Surrogate-model predictions

estimated HSE06 hybrid DFT gives the nickel-sodium pair (Ni_i–Na_i) in orthorhombic HfO2 [#29] a binding energy (positive if they attract) (Na_i(+1) + Ni_i(+3) → Na_i–Ni_i(+4)) of -0.45 eV.